Surrogate-model predictions

According to ML-predicted r2SCAN+rVV10, ZrC(100) with a ThNi₂(101̄0) overlayer has a work of separation of 3.08 J/m².
According to ML-predicted r2SCAN+rVV10, KI(100) with a TiO₂(101) (I4₁/amd) overlayer has a work of separation of 0.47 J/m².
At the ML-predicted r2SCAN+rVV10 level, YScO₃(110) with a SrPd₅(0001) overlayer (remark: this method failed a lab check: work of separation) shows a work of separation of 1.56 J/m².
At the ML-predicted r2SCAN+rVV10 level, PrScO₃(001) with a SnO₂(100) overlayer shows a work of separation of 2.42 J/m².